Q: What does ML-r2SCAN with HSE06 band edges give for a substitutional N impurity at the S site in InSc3S6 (R3) (in the growth that favours it most) (remark: further charges may be stable)?
A: The midgap formation energy is 1.96 eV.

Task: estimate the ML-HSE06 result for a Se vacancy in CdMg2SeS2 (Cmc2_1) (remark: further charges may be stable).
Answer: E(0/1−) - E_VBM 3.49 eV